# Neural-network predictions (not simulated directly)

When HgIn₂Te₄ (I4̄, no. 82) is calculated with ML-r2SCAN+rVV10 and r2SCAN, the highest transverse thin-film piezoelectric coefficient e31,f is 0.23 C/m².
When Na₃MoO₃F₃ (R3, no. 146) is calculated with ML-r2SCAN, the highest transverse thin-film piezoelectric coefficient e31,f is 0.28 C/m².
We ran ML-r2SCAN+rVV10 and r2SCAN on MgHg2Te3 (Imm2) and found that its highest transverse thin-film piezoelectric coefficient e31,f is 0.14 C/m².
We ran ML-r2SCAN on LaHfTaO₆ (P4₂nm, no. 102) and found that its highest transverse thin-film piezoelectric coefficient e31,f is 0.18 C/m².
When BiNiIrO₆ (P1, no. 1) is calculated with ML-r2SCAN+U and HSE06, the highest transverse thin-film piezoelectric coefficient e31,f is 1.1 C/m².
When AgBS₂ (P4̄m2, no. 115) is calculated with ML-r2SCAN, the highest transverse thin-film piezoelectric coefficient e31,f is 0.27 C/m².
When Ba2MgSe2F2 (P-4m2) is calculated with ML-r2SCAN and HSE06, the highest transverse thin-film piezoelectric coefficient e31,f is 0.08 C/m².
We ran ML-r2SCAN on half-Heusler LiAlSi and found that its highest transverse thin-film piezoelectric coefficient e31,f is 0.5 C/m².
When SrCaLaBiO6 (P21) is calculated with ML-r2SCAN, the highest transverse thin-film piezoelectric coefficient e31,f is 0.31 C/m².
When NiCoV₄O₁₂ (P1, no. 1) is calculated with ML-r2SCAN+U and HSE06, the highest transverse thin-film piezoelectric coefficient e31,f is 0.13 C/m².
When MoAsRuO₆ (P4₂nm, no. 102) is calculated with ML-PBEsol+U, the highest transverse thin-film piezoelectric coefficient e31,f is 0.6 C/m².
When HgBi₂Te₄ (I4̄, no. 82) is calculated with ML-r2SCAN+rVV10 and r2SCAN, the highest transverse thin-film piezoelectric coefficient e31,f is 0.4 C/m².
We ran ML-r2SCAN and HSE06 on Cd4MgSe5 (P3m1) and found that its highest transverse thin-film piezoelectric coefficient e31,f is 0.34 C/m².
We ran ML-r2SCAN on BaYInWO₆ (R3m, no. 160) and found that its highest transverse thin-film piezoelectric coefficient e31,f is 1.0 C/m².
When silver metagermanate (Ag₂GeO₃) (Cmc2₁, no. 36) is calculated with ML-r2SCAN, the highest transverse thin-film piezoelectric coefficient e31,f is 1.1 C/m².
When ZnAlS₂ (I4̄2d, no. 122) is calculated with ML-r2SCAN, the highest transverse thin-film piezoelectric coefficient e31,f is 0.17 C/m².
We ran ML-r2SCAN on Sb₄Ti₃O₁₂ (I4̄3d, no. 220) and found that its highest transverse thin-film piezoelectric coefficient e31,f is 0.24 C/m².
We ran ML-r2SCAN on NiBe₂Si₂O₇ (P2₁, no. 4) and found that its highest transverse thin-film piezoelectric coefficient e31,f is 0.23 C/m².
We ran ML-r2SCAN on MgAu2(SeO4)4 (I-4m2) and found that its highest transverse thin-film piezoelectric coefficient e31,f is 0.14 C/m².
When Ca₃La₃(BO₃)₅ (P6₃mc, no. 186) is calculated with ML-r2SCAN, the highest transverse thin-film piezoelectric coefficient e31,f is 0.07 C/m².
When LiMgAgSnSe₄ (I4̄2m, no. 121) is calculated with ML-r2SCAN+rVV10 and r2SCAN, the highest transverse thin-film piezoelectric coefficient e31,f is 0.22 C/m².
We ran ML-r2SCAN on BeGa₂Te₄ (I4̄, no. 82) and found that its highest transverse thin-film piezoelectric coefficient e31,f is 0.13 C/m².
We ran ML-r2SCAN+rVV10 and r2SCAN on AgMg₂InSe₄ (I4̄2m, no. 121) and found that its highest transverse thin-film piezoelectric coefficient e31,f is 0.25 C/m².
We ran ML-r2SCAN on RaPtTeO₆ (P312, no. 149) and found that its highest transverse thin-film piezoelectric coefficient e31,f is 0.5 C/m².